A machine-learned model estimated all of the following values to approximate the stated functional; they are not calculations or measurements. Some random noise has been added.

For N on Ge's site next to N on Ge's site in zinc-blende SiGe (F-43m, an ordered alloy), the surrogate DFT-HSE06 binding energy (positive if they attract) (between neutral defects) is 1.31 eV.
Property: relaxed separation work (lower of the values for leaving the impurity on the film or on the substrate); system: a layer of Cu(111) on a substrate of Nb-ended aluminium diboride-structured NbB2(0001) with a sheet density of 1.2e15 H atoms per cm² sandwiched between them (remark: this method has passed no lab check, and failed one on pairs that react); surrogate r2SCAN+rVV10 value: 2.40 J m-2.
For reference, the surrogate DFT-HSE06 capture energy (drop in energy on adding one neutral interstitial to the neutral cluster) for a vacancy with three As on neighbouring lattice sites in Ge with an extra B atom between lattice sites attached is about 3.7 eV.
Surrogate DFT-HSE06 Eb (neutral defects, positive means attraction) for a pair made of substitutional Ni and the Na interstitial (Ni_{Si}–Na_{i}) in diamond cubic Si: 1.3 eV.
With the surrogate DFT-r2SCAN functional, the segregation energy (best interface site versus semiconductor bulk, negative values favour pile-up) for interstitial Fe in the interfacial region of Cr3Si (A15)/SiGe(110) (remark: an idealized interface) works out to -3.1 eV.
For the La0.8Si0.2O1.6/Si(100) heterointerface hosting an extra Ru atom between lattice sites (remark: an idealized interface; a learned potential made the glass), the segregation energy (final minus initial energy as the dopant leaves the semiconductor interior for the best interface site) at the surrogate DFT-r2SCAN level of theory is -1.1 eV.
Note that the surrogate DFT-HSE06 E_bind (> 0 is attractive) for neutral defects for the Zrᵢ–Naᵢ complex in Ge is 0.76 eV.
For the segregation energy (dopant energy at the best interface site minus that inside the semiconductor) of the P_Si substitutional defect at the junction of TiOs and Si(111) (remark: an idealized interface), surrogate DFT-r2SCAN yields about -1.1 eV.
The short answer is that the surrogate DFT-r2SCAN impurity-modified work of separation for the Bi(0001)/fluorite-structured CoSi2(111) interface with Mn at an areal density of 13.1 nm^-2 (remark: not checked against measurements) is about 1.8 J m-2.
Checked the surrogate DFT-r2SCAN minimum segregation energy (interface minus semiconductor interior, at the most favourable site) for an extra Zr atom between lattice sites at the junction of AlN0.14O1.29 and Si(100) (remark: an idealized interface; a learned potential made the glass) and got -0.11 eV.
The surrogate DFT-r2SCAN interfacial segregation energy for interstitial vanadium at the BaGe6/Si(100) interface (remark: an idealized interface) is -1.41 eV.
Our surrogate DFT-HSE06 estimate of the binding energy (positive if they attract) (between neutral defects) for a selenium–selenium defect pair (Se_O–Se_O) in corundum (Al₂O₃) is about -0.2 eV.
The surrogate DFT-r2SCAN prediction for the energy of segregation (dopant at the optimal interface site minus dopant in the semiconductor) of Si occupying one Ge site at the junction of La and Ge(110) (remark: an idealized interface) is 0.2 eV.
The interface segregation energy (lowest-energy interface site minus semiconductor bulk site) that surrogate DFT-r2SCAN assigns to substitutional C sitting between the CaBi2 film and the Si(100) surface (remark: an idealized interface) is -0.6 eV.
With the surrogate DFT-r2SCAN functional, the work of separation after relaxation for the Cr(110)-on-N-ended TaN(0001) (tungsten carbide type) interface carrying B at 8.1 atoms per nm² (remark: not checked against measurements) works out to 3.1 J m-2.
The surrogate DFT-HSE06 data give the total binding energy (neutral cluster relative to all its separate neutral parts, positive if bound) for a vacancy whose nearest neighbours include three S and one As in germanium as 7.95 eV.
